However they are worded, all statements below give machine-learned estimates of the named method's results, not calculations or measurements. Some random noise has been added.

Next is Te substituting for Si at the interface between TaN and Si(111) (remark: an idealized interface), where ML-predicted r²SCAN puts the dopant segregation energy (positive if the dopant prefers the semiconductor interior to every interface site) at -1.09 eV.
In this work, the minimum segregation energy (interface minus semiconductor interior, at the most favourable site) for As substituting for Ge in the interfacial region of VNi3/Ge(110) (remark: an idealized interface) at the ML-predicted r²SCAN level is -1.1 eV.
For the binding energy (positive if they attract) (between neutral defects) for the complex formed by a B interstitial defect and a Bi atom occupying an O lattice site in alpha-quartz SiO2, the ML-predicted HSE06 value is 2.99 eV.
System: the Au(001)/Al-ended Nb2AlC(0001) (211 MAX structure) junction incorporating Cl at 0.42 monolayer coverage (remark: this method has passed no lab check, and failed one on pairs that react); functional: ML-predicted r2SCAN+rVV10; interfacial work of separation: 1.6 J/m2.
The ML-predicted HSE06 functional places the pair binding energy for neutral pair from neutral constituents (positive means attraction) for the vanadium interstitial neighboring aluminum-site sodium in rhombohedral LaAlO3 at 5.7 eV.
